Estimates, from a fitted model

Columns: ML-estimated forbidden gap [eV]; ML-estimated highest zone-centre phonon frequency [cm⁻¹]; ML-estimated temperature of fusion [K]
CaNbNSe2 | 1.2, 630, 1476
In2CoO4 | 2.3, 637, 2100
Pb0.6Sn0.4Se0.4Te0.6 | 0.09, 65.0, 1088
Cs0.75Lu7K0.25S11 | 2.1, 354, 1986
Cs2In2Br6 (I4/m) | 2.3, 195, 760
Na0.25K0.75BiO2 | 2.7, 584, 1028
HgAg4Ge1.96Sn0.04S7 | 1.8, 419, 1013
KCr0.2Ru3.8O8 | 0.22, 772, 1514
RbLi7(CoO3)2 | 2.7, 740, 1272
Mg0.03Zn0.97Te (F-43m) | 2.3, 225, 1454
TmTaO4 | 5.1, 819, 2227
Dy6Sn2S4O7 | 2.6, 529, 1902
Yb4Si2Se3O7 | 2.5, 738, 1791
Li5TaZnN4 | 3.1, 796, 1395
In0.62Yb0.38F3 | 4.9, 615, 1270
Ca3MoSe6 | 1.4, 326, 1293
Nd2Ca0.15Mg0.85IrO6 | 0.77, 680, 1913
TlBiSeTe | 0.05, 128, 960
Na2SrTa2O7 | 3.8, 854, 1799
GeBiTe3 | 0.15, 255, 840
Al4SiGe0.75C3.25 | 2.1, 797, 1809
AgGaSiS4 | 3.4, 520, 1135
Ca2Sb2Se5 | 1.2, 226, 1134
tetragonal TmZnAsS (P4/nmm, tetragonal) | 1.5, 302, 1727